1. Rh<sub>2</sub>GeIn in Pmn2<sub>1</sub>: ML-r2SCAN reflectivity for light of wavelength 450 nm 47 %
2. NiSe4 in P21/c: ML-r2SCAN+rVV10 reflectivity for light of wavelength 450 nm 46 %
3. CaRh in Im-3m: ML-r2SCAN reflectivity for light of wavelength 450 nm 44 %
4. Zr<sub>9</sub>C<sub>7</sub>N<sub>2</sub> in P-31m: ML-r2SCAN reflectivity for light of wavelength 450 nm 37 %
5. Rh<sub>2</sub>P in Pnma: ML-r2SCAN reflectivity for light of wavelength 450 nm 48 %
6. SrAu<sub>2</sub>In<sub>3</sub> in C2/m: ML-r2SCAN reflectivity for light of wavelength 450 nm 63 %
7. Ta<sub>2</sub>PdO<sub>2</sub> in P2<sub>1</sub>/c: ML-r2SCAN+rVV10 reflectivity for light of wavelength 450 nm 43 %
8. Mg<sub>5</sub>NiPd<sub>6</sub> in Immm: ML-r2SCAN reflectivity for light of wavelength 450 nm 58 %